Properties predicted by machine learning for possibly hypothetical materials (not simulated directly).

ML-r2SCAN run on La3Mg3ZnGa2 (space group P-62m) finished: width of hyperbolic range = 0.000 eV
ML-r2SCAN run on Ta7B8S8 (space group Pbcm) finished: width of hyperbolic range = 0.174 eV
ML-r2SCAN run on Hf3TaV5Ga6Os6 (space group P4/mmm) finished: width of hyperbolic range = 0.000 eV
ML-r2SCAN run on Hf2BiN (space group R3m) finished: width of hyperbolic range = 0.000 eV
ML-r2SCAN run on BaIrGa (space group Pnma) finished: width of hyperbolic range = 0.000 eV
ML-r2SCAN run on V2RhCo5 (space group Amm2) finished: width of hyperbolic range = 0.000 eV
ML-r2SCAN run on Mg2Zr3TiZn4Co2P4 (space group P3m1) finished: width of hyperbolic range = 0.000 eV
ML-r2SCAN run on HfMn2Ge2 (space group I4/mmm) finished: width of hyperbolic range = 0.000 eV
ML-r2SCAN+rVV10 run on BiN3 (space group R-3m) finished: width of hyperbolic range = 0.263 eV
ML-r2SCAN run on LiNbMoB6 (space group P21/m) finished: width of hyperbolic range = 0.000 eV
ML-r2SCAN run on Zr3NbSi4 (space group Cmmm) finished: width of hyperbolic range = 0.000 eV
ML-r2SCAN run on Fe2Co5Cu (space group I4/mmm) finished: width of hyperbolic range = 0.000 eV
ML-r2SCAN run on MoSc2NbO (space group P4/mmm) finished: width of hyperbolic range = 0.000 eV
ML-r2SCAN run on AlPt2Zn4 (space group R-3m) finished: width of hyperbolic range = 0.000 eV
ML-r2SCAN run on Li2Pd3B2 (space group Pbam) finished: width of hyperbolic range = 0.000 eV
ML-r2SCAN+rVV10 run on CaAl2Bi2 (space group C2/m) finished: width of hyperbolic range = 0.000 eV
ML-r2SCAN run on La2Pd3Zn6 (space group P-3m1) finished: width of hyperbolic range = 0.000 eV
ML-r2SCAN run on IrPtSi2 (space group Pmc2_1) finished: width of hyperbolic range = 0.182 eV
ML-r2SCAN run on Fe6Pd2C (space group I4/mmm) finished: width of hyperbolic range = 0.000 eV
ML-r2SCAN run on NbTa2B4 (space group Immm) finished: width of hyperbolic range = 0.000 eV
ML-r2SCAN run on Y3Sr2Au4 (space group Amm2) finished: width of hyperbolic range = 0.000 eV
ML-r2SCAN run on Nb2PdAl (space group P4/mmm) finished: width of hyperbolic range = 0.000 eV
ML-r2SCAN run on YNb5Zn7 (space group Imm2) finished: width of hyperbolic range = 0.000 eV
ML-r2SCAN run on CaIrN (space group Fmm2) finished: width of hyperbolic range = 0.517 eV
ML-r2SCAN run on Au2Al13 (space group P-1) finished: width of hyperbolic range = 0.000 eV
ML-r2SCAN run on Sc6As3P2S (space group C2/m) finished: width of hyperbolic range = 0.000 eV
ML-r2SCAN run on Na2Mg12Cu2Sn7Au15 (space group P4/mmm) finished: width of hyperbolic range = 0.000 eV
ML-r2SCAN run on Ca4In3Ge (space group Pmm2) finished: width of hyperbolic range = 0.449 eV
ML-r2SCAN run on La3CoGe (space group P2_1/m) finished: width of hyperbolic range = 0.000 eV
ML-r2SCAN run on Ti3NSe3 (space group P6_3/m) finished: width of hyperbolic range = 0.000 eV
ML-r2SCAN run on Mg3CoMn (space group C2/m) finished: width of hyperbolic range = 0.000 eV
ML-r2SCAN run on La2Pd5Au2 (space group C2/m) finished: width of hyperbolic range = 0.000 eV